# A fitted model's guesses for possibly hypothetical materials

When Ba3Nb2O8 in R-3m, rhombohedral is calculated with ML-HSE06, the electronic permittivity is 3.40.

We ran ML-r2SCAN+rVV10 with HSE06 band edges on Ni(001) in contact with 4H-structured SiC(11−20) and found that its electron barrier is 1.63 eV.

We ran ML-r2SCAN+rVV10 on Hg3Ra5Sb in Cmmm, orthorhombic and found that its energy of formation is -0.61 eV/atom.

When a film of fcc Au(111) on orthorhombic Ca2Ge(001) is calculated with ML-r2SCAN+rVV10 with HSE06 band edges (remark: this method failed a lab check), the electron barrier is 0.69 eV.